orthorhombic Na3AlNb2O6 (sodium aluminum niobium oxide) (Pbca, No. 61) by ML-DD-RSH-CAM with spin-orbit coupling -> estimated VBM–CBM gap 2.85 eV